Estimates for ideal, clean interfaces

We ran ML-predicted r2SCAN+rVV10 on a cubic SrS(100)/tetragonal Si₃Ge(210) [diamond structure (310)] stack and found that its interfacial work of separation is 0.68 J/m².
When I4/mmm Ca4P2O(001) on R-3m Bi2Te3(0001) is calculated with ML-predicted r2SCAN+rVV10, the interfacial work of separation is 0.45 J/m².
When a hexagonal FeSn(0001)/hexagonal BeO(112̄0) stack is calculated with ML-predicted r2SCAN+rVV10 (remark: this method failed a lab check: work of separation), the interfacial work of separation is 0.76 J/m².
We ran ML-predicted r2SCAN+rVV10 on a cubic GaAs(110)/ferroelectric orthorhombic HfO₂(110) stack and found that its interfacial work of separation is 0.8 J/m².
When an orthorhombic MoGe₂(101)/TaN(101̄1) [P6̄2m] stack is calculated with ML-predicted r2SCAN+rVV10, the interfacial work of separation is 2.78 J/m².
We ran ML-predicted r2SCAN+rVV10 on a tetragonal Ti₅Se₄(110)/rutile-type RuO₂(101) stack and found that its interfacial work of separation is 2.68 J/m².
When a tetragonal Nb₄N₅(100)/body-centered cubic V(110) stack is calculated with ML-predicted r2SCAN+rVV10, the interfacial work of separation is 4.35 J/m².
When C2/m CuAl(001) on Pm-3m ZrRh3(100) is calculated with ML-predicted r2SCAN+rVV10, the interfacial work of separation is 5.49 J/m².